Estimates, from a fitted model

Columns: ML-estimated total thermal conductivity [W/(cm K)]; ML-estimated average atomic volume [Å³]; ML-estimated melting point [K]
ScBr3 = 0.0170 30.5 1009
Cu0.7125Ag0.0375Tl0.2GaTe2 = 0.0197 27.9 1000
Ge0.3Pb0.7S = 0.0060 25.0 998
VCu3Te3 = 0.0154 22.5 1105
Sm3Al5PtSe14 = 0.0081 24.4 1333
Eu3P4Pd3 = 0.070 19.88 1471
TiTb2Na2Ge2O10 = 0.0167 12.82 1507
La2Cs3I9 = 0.00422 47.2 953
ScGa(BO3)2 = 0.115 9.22 1598
SrSO3 = 0.0181 14.30 1249
Os2Er2O7 = 0.0353 11.93 2043
Nb0.31Ti0.69S2 = 0.0455 19.14 1492
AgTi2PrO6 = 0.0149 11.92 1695
Rb3MgCdIn3Te8 = 0.00468 36.7 968
ZnRb6Te2O10 = 0.0092 17.98 1170
Ba2PdO4 = 0.0189 16.38 1626